# Neural-network predictions

Calculations on Cs3Tl3In9Ga2CoAu3 (P4/mmm) with ML-PBEsol yield an E_form of -0.16 eV/atom.
With ML-r2SCAN+rVV10, we obtain for monolayer GaSe on Ti2CCl2 an unrelaxed W_sep of 0.23 J m⁻².